Output of a DFT surrogate for real and hypothetical materials (not first-principles results).

With ML-r2SCAN with HSE06 band edges, we obtain for the YPd$_{3}$/AlGaN$_{2}$ (000$\bar{1}$) metal-semiconductor junction (remark: this method failed a lab check) an E$_{c}$ − E$_{F}$ at the interface of 2.14 eV.
With ML-r2SCAN with HSE06 band edges, we obtain for the VIr/SiGe (110) metal-semiconductor junction (remark: this method failed a lab check) an E$_{c}$ − E$_{F}$ at the interface of 0.74 eV.
With ML-r2SCAN with HSE06 band edges, we obtain for ErAu2 on GaAs(001) (remark: this method failed a lab check; 4f levels left out) an E$_{c}$ − E$_{F}$ at the interface of 0.31 eV.
With ML-r2SCAN with HSE06 band edges, we obtain for the Rh$_{2}$Sb/6H-SiC (000$\bar{1}$) metal-semiconductor junction (remark: this method failed a lab check) an E$_{c}$ − E$_{F}$ at the interface of 0.99 eV.
Calculations on LaOs2 on AlSb(110) with ML-r2SCAN with HSE06 band edges (remark: this method failed a lab check) yield an E$_{c}$ − E$_{F}$ at the interface of 0.73 eV.
Calculations on TaIr on 3C-SiC(001) with ML-r2SCAN with HSE06 band edges (remark: this method failed a lab check) yield an E$_{c}$ − E$_{F}$ at the interface of 0.66 eV.
Calculations on the TiCu$_{2}$Al/InP (001) metal-semiconductor junction with ML-r2SCAN with HSE06 band edges (remark: this method failed a lab check) yield an E$_{c}$ − E$_{F}$ at the interface of 0.21 eV.
Calculations on PtTe on O-terminated diamond(001) with ML-r2SCAN with HSE06 band edges (remark: this method failed a lab check) yield an E$_{c}$ − E$_{F}$ at the interface of 2.55 eV.
Calculations on the RhGa/AlGaN$_{2}$ (10$\bar{1}$0) metal-semiconductor junction with ML-r2SCAN with HSE06 band edges (remark: this method failed a lab check) yield an E$_{c}$ − E$_{F}$ at the interface of 1.97 eV.
Calculations on ZrRu on ZnTe(001) with ML-r2SCAN with HSE06 band edges (remark: this method failed a lab check) yield an E$_{c}$ − E$_{F}$ at the interface of 1.10 eV.
Calculations on the GdSi$_{2}$/O-terminated diamond (110) metal-semiconductor junction with ML-r2SCAN with HSE06 band edges (remark: this method failed a lab check; 4f levels left out) yield an E$_{c}$ − E$_{F}$ at the interface of 2.65 eV.
Calculations on the Nb$_{3}$Au/diamond (111) metal-semiconductor junction with ML-r2SCAN with HSE06 band edges (remark: this method failed a lab check) yield an E$_{c}$ − E$_{F}$ at the interface of 3.96 eV.
Calculations on the VCoSi/β-Ga$_{2}$O$_{3}$ (001) metal-semiconductor junction with ML-r2SCAN with HSE06 band edges (remark: this method failed a lab check) yield an E$_{c}$ − E$_{F}$ at the interface of 0.26 eV.
Calculations on the Mo$_{3}$Ga/Cd$_{2}$SeTe (110) metal-semiconductor junction with ML-r2SCAN with HSE06 band edges (remark: this method failed a lab check) yield an E$_{c}$ − E$_{F}$ at the interface of -0.21 eV.
Calculations on the W$_{5}$Si$_{3}$/ZnO (000$\bar{1}$) metal-semiconductor junction with ML-r2SCAN with HSE06 band edges (remark: this method failed a lab check) yield an E$_{c}$ − E$_{F}$ at the interface of -0.05 eV.
With ML-r2SCAN with HSE06 band edges, we obtain for Hf4CuSi4 on diamond(111) (remark: this method failed a lab check) an E$_{c}$ − E$_{F}$ at the interface of 4.07 eV.
With ML-r2SCAN with HSE06 band edges, we obtain for the Co/GaN (000$\bar{1}$) metal-semiconductor junction (remark: this method failed a lab check) an E$_{c}$ − E$_{F}$ at the interface of 1.12 eV.
With ML-r2SCAN with HSE06 band edges, we obtain for the HfMo$_{2}$/SiGe (110) metal-semiconductor junction (remark: this method failed a lab check) an E$_{c}$ − E$_{F}$ at the interface of 0.54 eV.
Calculations on the PdTe/AlGaN$_{2}$ (0001) metal-semiconductor junction with ML-r2SCAN with HSE06 band edges (remark: this method failed a lab check) yield an E$_{c}$ − E$_{F}$ at the interface of 1.33 eV.
Calculations on the Ni$_{3}$Sb/AlGaN$_{2}$ (000$\bar{1}$) metal-semiconductor junction with ML-r2SCAN with HSE06 band edges (remark: this method failed a lab check) yield an E$_{c}$ − E$_{F}$ at the interface of 2.47 eV.
With ML-r2SCAN with HSE06 band edges, we obtain for BeAu on Si(110) (remark: this method failed a lab check) an E$_{c}$ − E$_{F}$ at the interface of 0.66 eV.
Calculations on Cr3Ga on Si(111) with ML-r2SCAN with HSE06 band edges (remark: this method failed a lab check) yield an E$_{c}$ − E$_{F}$ at the interface of 0.44 eV.
With ML-r2SCAN with HSE06 band edges, we obtain for the BeAu/diamond (001) metal-semiconductor junction (remark: this method failed a lab check) an E$_{c}$ − E$_{F}$ at the interface of 4.66 eV.
With ML-r2SCAN with HSE06 band edges, we obtain for Sc3Si5 on AlGaN2(000-1) (remark: this method failed a lab check) an E$_{c}$ − E$_{F}$ at the interface of 1.24 eV.
With ML-r2SCAN with HSE06 band edges, we obtain for ZrGa on 6H-SiC(0001) (remark: this method failed a lab check) an E$_{c}$ − E$_{F}$ at the interface of 0.83 eV.
With ML-r2SCAN with HSE06 band edges, we obtain for the WGe$_{2}$/Ge (110) metal-semiconductor junction (remark: this method failed a lab check) an E$_{c}$ − E$_{F}$ at the interface of 0.61 eV.
Calculations on PtBi2 on BAs(001) with ML-r2SCAN with HSE06 band edges (remark: this method failed a lab check) yield an E$_{c}$ − E$_{F}$ at the interface of 1.37 eV.
With ML-r2SCAN with HSE06 band edges, we obtain for the PdSn$_{3}$/InGaAs$_{2}$ (110) metal-semiconductor junction (remark: this method failed a lab check) an E$_{c}$ − E$_{F}$ at the interface of 0.07 eV.
Calculations on WP2 on ZnO(0001) with ML-r2SCAN with HSE06 band edges (remark: this method failed a lab check) yield an E$_{c}$ − E$_{F}$ at the interface of -0.24 eV.
Calculations on Ta3Sn on GaSb(110) with ML-r2SCAN with HSE06 band edges (remark: this method failed a lab check) yield an E$_{c}$ − E$_{F}$ at the interface of 0.34 eV.
With ML-r2SCAN with HSE06 band edges, we obtain for PdZn on ZnO(10-10) (remark: this method failed a lab check) an E$_{c}$ − E$_{F}$ at the interface of 0.15 eV.
With ML-r2SCAN with HSE06 band edges, we obtain for the RhTe/Si (111) metal-semiconductor junction, with Ga segregated at the interface (remark: this method failed a lab check) an E$_{c}$ − E$_{F}$ at the interface of 0.58 eV.